Note: every value here is a machine-learned estimate of the named method's result; none was calculated or measured. Some random noise has been added.

ML-r2SCAN predicts the interfacial work of separation for an interface holding F at an areal density of 11.0 nm^-2 between Pd(111) and tetragonal zirconia-type ZrO2(101) (remark: not checked against measurements) to be 1.4 J/m2.
This section concerns a single Cl atom replacing As and Sb occupying one As site in adjacent positions in the zinc-blende BAs lattice, whose neutral complex binding energy in ML-HSE06 is 0.7 eV.
Result for Al at an interstitial site at the interface between BeAu and Si(001) (remark: an idealized interface), ML-r2SCAN level, segregation energy (final minus initial energy as the dopant leaves the semiconductor interior for the best interface site): -3.22 eV.
Here the interface segregation energy (referenced to the dopant inside the semiconductor, negative if the best interface site attracts it) for the amorphous HfO2/Si3Ge(001) interface with an extra Ni atom between lattice sites (remark: an idealized interface; a learned potential made the glass) is given by ML-r2SCAN as 0.1 eV.
Result for the Mn_i defect located at the Si(001)/amorphous HfSiO4 boundary (remark: an idealized interface; a learned potential made the glass), ML-r2SCAN level, segregation energy (energy change on moving the dopant from inside the semiconductor to its most stable interface site): 0.1 eV.
ML-HSE06 | the Bi_O substitutional defect adjacent to the As-on-O substitution in In2O3 (Ia-3) | neutral-state binding energy | about 0.43 eV
Our ML-HSE06 estimate of the total binding energy (energy released on assembling the neutral cluster from isolated neutral defects) for a single Bi3TeV defect in Si is 8.5 eV.
For the W_Ge substitutional defect and Ga at a site normally held by Ge side by side in SiGe (remark: all defects neutral), the ML-HSE06 binding energy is about 0.34 eV.
For a system consisting of a layer of Sb(0001) on a substrate of Nb-ended NbB2(0001) (aluminium diboride structure) with 4.6 F atoms per square nanometre sandwiched between them (remark: this method has passed no lab check, and failed one on pairs that react), the ML-r2SCAN+rVV10 work of separation (relaxed separated slabs minus the joined interface, per unit area, with the impurity on its preferred side) is about 1.3 J/m2.
The ML-HSE06 value of the pair dissociation energy (energy needed to split the neutral pair into isolated neutral defects) for the C interstitial immediately neighbouring P occupying one N site in BN (P63/mmc) is 3.46 eV.
